Output of a DFT surrogate for materials that may not exist:

| Crystal | Symmetry | Case | Theory | ΔE$_f$ [eV] |
|---|---|---|---|---|
| BaMgPtAg3 | Pmma | neutral Mg vacancy, Mg-rich | ML-r2SCAN meta-GGA | 1.57 |